A fitted model's guesses for known or invented materials:

When orthorhombic K2LiInBi2Te6 [Fmmm] is calculated with ML-r2SCAN+rVV10, the shear modulus μ is 17.3 GPa.

When cubic HfPdMgIn [F-43m] is calculated with ML-PBEsol, the bulk modulus B is 113 GPa.

We ran ML-r2SCAN+rVV10 on Sn/Ba site exchange in monoclinic Ba2Sn2Sb3P [C2] (charge: 0) and found that its total energy change on exchanging the positions of two nearby atoms is 1.69 eV.

When the hydrogen interstitial in cubic WFeSi [F-43m] (at the chemical potential limit most favorable to the defect) is calculated with ML-r2SCAN with HSE06 band edges (remark: further charges may be stable), the E_form (E_F at midgap) is 1.40 eV.

We ran ML-r2SCAN on Ta2Pd9Au [Cmme] and found that its bare plasma frequency ω_pl is 3.16 eV.

When Mg on Al's site in AlF3 [Cmcm] (in the growth that favours it most) is calculated with ML-r2SCAN with HSE06 band edges (remark: further charges may be stable), the E_form (E_F at midgap) is -0.79 eV.

When Sm2O2(CN2) [P-3m1] is calculated with ML-HSE06 (remark: 4f levels left out), the estimated E_gap is 5.11 eV.

We ran ML-r2SCAN on hexagonal TiMo4C5(20-23) [P-6m2] and found that its surface energy γ is 3.36 J/m2.